Estimated by a model fitted to DFT

We ran ML-estimated r²SCAN on the Ta–vacancy pair moving on the Ca sublattice in fluorite-type CaF<sub>2</sub> (q=+1) and found that its migration barrier is 3.04 eV.
We ran ML-predicted HSE06 on Cr at an interstitial site neighboring F at an interstitial site in monoclinic HfO<sub>2</sub> and found that its E<sub>b</sub> (Cr<sub>i</sub>[2+] + F<sub>i</sub>[1−] -> (Cr<sub>i</sub>–F<sub>i</sub>)[1+], energy released on pairing) is 0.86 eV.
When a substitutional Ti impurity at the Si site neighboring a substitutional Ti impurity at the Si site in beta-Si<sub>3</sub>N<sub>4</sub> is calculated with estimated HSE06, the E<sub>b</sub> (Ti<sub>Si</sub>[1−] + Ti<sub>Si</sub>[0] -> (Ti<sub>Si</sub>–Ti<sub>Si</sub>)[1−], energy released on pairing) is 0.35 eV.
We ran ML-HSE06 on a substitutional As impurity neighboring K at an interstitial site in Ge-I and found that its E<sub>b</sub> (As<sub>Ge</sub>[1+] + K<sub>i</sub>[1+] + 2 e⁻ -> (As<sub>Ge</sub>–K<sub>i</sub>)[0], energy released on pairing) is 0.11 eV.
When a substitutional P impurity neighboring a substitutional Pd impurity in c-Si is calculated with ML-predicted HSE06 (remark: shallow levels aren't counted), the (1−/0) thermodynamic transition level above the valence band edge is 1.01 eV.
We ran ML-HSE06 on a substitutional Nb impurity at the La site neighboring a substitutional Ta impurity at the Al site in rhombohedral perovskite LaAlO<sub>3</sub> (remark: shallow levels aren't counted) and found that its (1−/0) thermodynamic transition level above the valence band edge is 4.94 eV.
We ran ML-estimated HSE06 on a substitutional Mo impurity at the Ga site neighboring N at an interstitial site in beta-Ga<sub>2</sub>O<sub>3</sub> (remark: shallow levels aren't counted) and found that its (1−/0) thermodynamic transition level above the valence band edge is 3.79 eV.
We ran ML-HSE06 on a substitutional Al impurity at the In site neighboring a vacant Ga site in InGaZnO<sub>4</sub> (No. 10) (an ordered alloy) (remark: shallow levels aren't counted) and found that its (3−/2−) thermodynamic transition level above the valence band edge is 1.72 eV.
We ran surrogate HSE06 on the N–vacancy pair moving on the Si sublattice in 4H-SiC (q=0) and found that its migration barrier is 7.13 eV.
We ran ML-estimated HSE06 on F on O's site next to Y on Si's site in α-quartz SiO2 (P3221) (remark: shallow levels aren't counted) and found that its (1+/2+) thermodynamic transition level above the valence band edge is 0.09 eV.
We ran ML-HSE06 on a substitutional La impurity at the Al site neighboring K at an interstitial site in zincblende AlAs (No. 216) and found that its E<sub>b</sub> (La<sub>Al</sub>[0] + K<sub>i</sub>[1+] -> (La<sub>Al</sub>–K<sub>i</sub>)[1+], energy released on pairing) is 0.17 eV.
When a substitutional Ag impurity at the Al site neighboring a substitutional O impurity at the N site in wurtzite AlN (No. 186) is calculated with surrogate HSE06, the E<sub>b</sub> (Ag<sub>Al</sub>[0] + O<sub>N</sub>[1+] -> (Ag<sub>Al</sub>–O<sub>N</sub>)[1+], energy released on pairing) is 0.76 eV.
When Fe on C's site next to interstitial Fe in C (Fd-3m) is calculated with estimated HSE06, the E<sub>b</sub> (Fe<sub>C</sub>[1+] + Fe<sub>i</sub>[1+] -> (Fe<sub>C</sub>–Fe<sub>i</sub>)[2+], energy released on pairing) is 1.25 eV.
We ran ML-predicted HSE06 on a vacant N site neighboring Be at an interstitial site in wurtzite GaN and found that its E<sub>b</sub> (Va<sub>N</sub>[1−] + Be<sub>i</sub>[2+] -> (Va<sub>N</sub>–Be<sub>i</sub>)[1+], energy released on pairing) is 2.68 eV.
We ran estimated HSE06 on a substitutional Ta impurity at the B site neighboring F at an interstitial site in h-BN (No. 194) and found that its E<sub>b</sub> (neutral pair from neutral constituents, energy released on pairing) is 4.67 eV.
When a substitutional W impurity at the Si site neighboring Fe at an interstitial site in sinoite (Si<sub>2</sub>N<sub>2</sub>O) is calculated with ML-HSE06, the E<sub>b</sub> (p-type limit, E<sub>F</sub> = E<sub>v</sub>, energy released on pairing) is -1.89 eV.
When a substitutional Hf impurity at the Al site neighboring a substitutional Sn impurity at the Al site in α-Al<sub>2</sub>O<sub>3</sub> is calculated with ML-HSE06, the E<sub>b</sub> (Hf<sub>Al</sub>[1+] + Sn<sub>Al</sub>[1−] -> (Hf<sub>Al</sub>–Sn<sub>Al</sub>)[0], energy released on pairing) is 1.55 eV.
When a substitutional Al impurity at the Ce site neighboring a substitutional Nb impurity at the Ce site in ceria (CeO<sub>2</sub>) (No. 225) is calculated with ML-estimated HSE06 (remark: shallow levels aren't counted), the (2−/1−) thermodynamic transition level above the valence band edge is 3.44 eV.
When Ni interstitial migration in rutile TiO<sub>2</sub> (q=0) is calculated with ML-predicted r²SCAN, the migration barrier is 0.58 eV.
When a vacant S site neighboring Na at an interstitial site in 2H-MoS<sub>2</sub> (No. 194) is calculated with ML-HSE06 (remark: shallow levels aren't counted), the (0/1+) thermodynamic transition level below the conduction band edge is 1.1 eV.
When a substitutional Mg impurity at the Y site neighboring a substitutional Se impurity at the O site in bixbyite Y<sub>2</sub>O<sub>3</sub> is calculated with ML-HSE06 (remark: shallow levels aren't counted), the (3+/4+) thermodynamic transition level above the valence band edge is 0.05 eV.
We ran ML-estimated HSE06 on a substitutional Ga impurity at the Zr site neighboring Na at an interstitial site in ordered Hf<sub>0.5</sub>Zr<sub>0.5</sub>O<sub>2</sub> (No. 7) (an ordered alloy) and found that its E<sub>b</sub> (Ga<sub>Zr</sub>[1−] + Na<sub>i</sub>[1+] -> (Ga<sub>Zr</sub>–Na<sub>i</sub>)[0], energy released on pairing) is 0.69 eV.
We ran ML-predicted HSE06 on As on O's site next to La on Ge's site in α-quartz GeO2 (P3121) and found that its E<sub>b</sub> (n-type limit, E<sub>F</sub> = E<sub>c</sub>, energy released on pairing) is -0.41 eV.
When a substitutional P impurity at the O site neighboring a substitutional Sc impurity at the Mg site in MgO (No. 225) is calculated with ML-predicted HSE06 (remark: shallow levels aren't counted), the (2+/4+) thermodynamic transition level above the valence band edge is 0.66 eV.